Neural-network predictions for possibly hypothetical materials:

Compound, Symmetry, Theory, Static dielectric constant ε0
BaSeO3, "Cc, No. 9", ML-HSE06, 11.5
NaBiS2, R-3m, ML-r2SCAN, 55.5
Ba3Y2Se2S4, "R-3m, No. 166", ML-r2SCAN and r2SCAN+rVV10, 12.9
yavapaiite-type BaSn(PO4)2, -, ML-PBEsol, 9.9